These calculated values have been blurred a little, so none is exact.

Turning to La migration by the interstitial mechanism in Cu2O (Pn-3m, cuprite, charge +3) (remark: The lowest form's or the saddle's largest moves, in the smaller cell and then in HSE06, add up to over 0.8 Å, so HSE06's value is less sure), the approximate HSE06 hybrid DFT ΔE$_{m}$ for 3D migration amounts to about 0.4 eV.
If approximate HSE06 hybrid DFT is used for the K$_\text{i}$–C$_\text{Si}$ complex in α-quartz SiO$_{2}$ (remark: the host may rearrange around C_Si–K_i(-1)), the resulting (-/0) thermodynamic transition level above the valence band edge is 5.8 eV.
With approximate r2SCAN meta-GGA, the segregation energy at the most favorable site for copper in platinum at 500 K is about -0.17 eV.
For H migration by the interstitial mechanism in MoS2 (P63/mmc, bulk 2H, charge +1), the approximate r2SCAN meta-GGA migration energy in the (0 0 1) plane is 0.66 eV.
If you need the conduction band offset E$_{c}$(Cu$_{2}$MgSiS$_{4}$) − E$_{c}$(KBiS$_{2}$) for Pmn21 Cu2MgSiS4(110) on R-3m KBiS2(10-11), approximate r²SCAN+rVV10 with HSE06 band edges gives about 1.15 eV.
Our approximate PBE0 estimate of the association energy (positive means attraction) for Al$_\text{Si}$′ + B$_\text{Si}^{•}$ ⇌ (Al$_\text{Si}$-B$_\text{Si}$)$^{×}$ for the B$_\text{Si}$–Al$_\text{Si}$ complex in HfSiO$_{4}$ (I4$_{1}$/amd) (remark: Al_Si–B_Si can rearrange into a lower defect) is 0.7 eV.
Within approximate r2SCAN meta-GGA, the upper-bound migration energy E$_{m}$ parallel to the (1 0 0) plane for interstitial Sb diffusion in θ-Al$_{2}$O$_{3}$ (q = +5) comes to about 3.3 eV.
Property: bulk-to-interface segregation energy ΔE$_{seg}$ (GaAs bulk reference); system: the In$_{0.25}$Ga$_{0.75}$As/GaAs(001) heterojunction with an interfacial Cu interstitial (incorporated dose: 1.56x10^14 at/cm2); approximate HSE06 hybrid DFT value: -0.1 eV.
The energy of segregation from the germanium interior to the interface obtained with approximate r2SCAN meta-GGA for interfacial Cl_i in GaAs/Ge(001) (incorporated dose: 1.55x10^14 at/cm2) (remark: another sort of site lies lower) is -0.16 eV.
Applied to Ga on Al's site next to interstitial H in theta-Al2O3 (C2/m), approximate PBE0 gives the association energy (positive means attraction) for Ga$_\text{Al}^{×}$ + H$_\text{i}$′ ⇌ (Ga$_\text{Al}$-H$_\text{i}$)′ as about 0.31 eV.
